Estimates, from a fitted model

It is well established that the ML-estimated lattice constant a of Mn10Al3Ru (space group P63/mmc) is 5.051 Å.
% silver hexafluoroarsenate (R-3): ML-estimated a lattice parameter = 4.76 angstroms